Every entry in this file is a machine-learned estimate of what the listed functional would return, not a calculated or measured result. Some random noise has been added.

For the Cd(0001)/BaWO4(001) (scheelite structure) interface after the addition of 13.5 F atoms per square nanometre (remark: this method failed a lab check: a work of adhesion's change between two substrates), the relaxed film-substrate work of separation expected from ML-estimated r2SCAN+rVV10 is about 0.5 J/m2.
Density functional theory with ML-estimated r2SCAN puts the interface segregation energy for interstitial Ru at the interface of ScGe on Ge(001) (remark: an idealized interface) at -1.99 eV.
As for a film of Na(110) on TaB(111) (CrB structure) with 0.50 ML of S at the interface (remark: not checked against measurements), the relaxed film-substrate work of separation with ML-estimated r2SCAN comes out at 1.04 J/m2.
The short answer is that the ML-estimated HSE06 binding energy for the 1NN complex of the Cr adatom with an added S atom on top of the layer in monolayer MoS2 (remark: all defects neutral) is 3.2 eV.
The ML-estimated HSE06 data give the pair stabilization energy (energy saved by combining two neutral defects into a neutral complex) for the 1NN complex of Mn substituting for N with a single Cl atom replacing O in orthorhombic Si2N2O as 5.0 eV.
In the case of an interface between VIr3 (relaxed from COD 1538096) and Si(111) containing interstitial S (remark: an idealized interface), the interface segregation energy from ML-estimated r2SCAN is -1.9 eV.
Using ML-estimated r2SCAN, we find that the segregation energy per atom (most stable interface position minus a position inside the semiconductor) for a single O interstitial placed at the amorphous B0.9Hf0.1O1.55-on-Si(001) interface (remark: an idealized interface; a learned potential made the glass) is about -1.0 eV.
With ML-estimated HSE06, the overall cluster binding energy (all species neutral, positive when more stable than the fully separated parts) for a single PAs2V defect in germanium is 4.6 eV.
For the segregation energy (final minus initial energy as the dopant leaves the semiconductor interior for the best interface site) for B substituting for Si at the plane of contact between Cu and Si(111) (remark: an idealized interface), the ML-estimated r2SCAN value is -0.42 eV.
Going by ML-estimated r2SCAN, the segregation energy (minimum dopant energy over interface sites minus its energy within the semiconductor) for an extra Ta atom between lattice sites where Sc3Si5 (AlB2 type with ordered vacancies) meets Si(001) (remark: an idealized interface) should be -1.81 eV.
We consider an interstitial Mo atom with La substituting for Al as its nearest neighbour in zinc-blende AlAs, for which the ML-estimated HSE06 pair dissociation energy (energy needed to split the neutral pair into isolated neutral defects) is 0.77 eV.
